Machine-learning estimates, not calculations

Q: What does ML-estimated r²SCAN+rVV10 give for Pnma Ru2Si(100) on R-3m Ge4As2Te7(0001) (remark: this method failed a lab check: work of separation)?
A: The work of separation per unit area is 2.6 J/m².

Q: What does ML-estimated r²SCAN+rVV10 give for P42/mnm RuO2(110) on Pm-3m NdCd(110)?
A: The work of separation per unit area is 4 J/m².

Q: What does ML-estimated r²SCAN+rVV10 give for W(110) (Im-3m) with a cubic YH2(111) overlayer?
A: The work of separation per unit area is 2.7 J/m².

Task: estimate the ML-estimated r²SCAN+rVV10 result for I4/mcm Mo2B(001) on P21/m ZrSe3(001) (remark: this method failed a lab check: work of separation).
Answer: work of separation per unit area 2.9 J/m²

Q: What does ML-estimated r²SCAN+rVV10 give for cubic BaSnO3(100) with a hexagonal MoN(10-10) overlayer (remark: this method failed a lab check: work of separation)?
A: The work of separation per unit area is 2.3 J/m².

Task: estimate the ML-estimated r²SCAN+rVV10 result for hexagonal Ta5N6(0001) with a cubic PdCu3(111) overlayer.
Answer: work of separation per unit area 2.9 J/m²

Task: estimate the ML-estimated r²SCAN+rVV10 result for P4/mmm TiAlN2(001) [rock salt (100)] on Pm-3m PdCu3(110).
Answer: work of separation per unit area 2.6 J/m²

Q: What does ML-estimated r²SCAN+rVV10 give for trigonal CaZn2P2(0001) with an orthorhombic NiB(010) overlayer (remark: this method failed a lab check: work of separation)?
A: The work of separation per unit area is 1.3 J/m².

Task: estimate the ML-estimated r²SCAN+rVV10 result for rhombohedral RbLaSe2(10-14) with a cubic Fe4N(110) overlayer (remark: this method failed a lab check: work of separation).
Answer: work of separation per unit area 1.1 J/m²

Task: estimate the ML-estimated r²SCAN+rVV10 result for hexagonal MoC(10-10) with a trigonal Sc2C(0001) overlayer.
Answer: work of separation per unit area 4.7 J/m²

Task: estimate the ML-estimated r²SCAN+rVV10 result for hexagonal Pt2Ge(10-10) with a hexagonal NbB2(11-20) overlayer.
Answer: work of separation per unit area 3.7 J/m²

Task: estimate the ML-estimated r²SCAN+rVV10 result for Im-3m Ta(110) on R-3m HgIn(10-14).
Answer: work of separation per unit area 2.6 J/m²

Task: estimate the ML-estimated r²SCAN+rVV10 result for tetragonal Ir3Si(001) with a hexagonal Zr(0001) overlayer.
Answer: work of separation per unit area 6 J/m²

Task: estimate the ML-estimated r²SCAN+rVV10 result for hexagonal ZrB2(10-11) with a hexagonal Ti3SiC2(0001) overlayer.
Answer: work of separation per unit area 4 J/m²

Task: estimate the ML-estimated r²SCAN+rVV10 result for hexagonal Tc(10-11) with a hexagonal LaZn5(10-10) overlayer.
Answer: work of separation per unit area 3.6 J/m²

Q: What does ML-estimated r²SCAN+rVV10 give for hexagonal Be(0001) with a tetragonal NbRu(111) overlayer?
A: The work of separation per unit area is 4.6 J/m².

Q: What does ML-estimated r²SCAN+rVV10 give for orthorhombic Ti3B4(001) with a tetragonal Ta3B2(100) overlayer?
A: The work of separation per unit area is 4.5 J/m².

Q: What does ML-estimated r²SCAN+rVV10 give for orthorhombic CaNb2O6(100) with a hexagonal ZnO(11-20) overlayer?
A: The work of separation per unit area is 1.2 J/m².

Q: What does ML-estimated r²SCAN+rVV10 give for tetragonal In(101) with a hexagonal NbN(10-11) overlayer?
A: The work of separation per unit area is 2.6 J/m².

Task: estimate the ML-estimated r²SCAN+rVV10 result for cubic CaS(100) with a cubic ZrN(100) overlayer (remark: this method failed a lab check: work of separation).
Answer: work of separation per unit area 0.7 J/m²

Task: estimate the ML-estimated r²SCAN+rVV10 result for cubic Bi4Ge3O12(110) with a cubic Xe(110) overlayer.
Answer: work of separation per unit area 0.3 J/m²

Q: What does ML-estimated r²SCAN+rVV10 give for cubic Cs(111) with a cubic V(100) overlayer?
A: The work of separation per unit area is 0.6 J/m².

Task: estimate the ML-estimated r²SCAN+rVV10 result for hexagonal WC(11-20) with a tetragonal In(110) overlayer.
Answer: work of separation per unit area 2.4 J/m²

Q: What does ML-estimated r²SCAN+rVV10 give for cubic CaS(100) with an orthorhombic Ni3B(001) overlayer (remark: this method failed a lab check: work of separation)?
A: The work of separation per unit area is 1.7 J/m².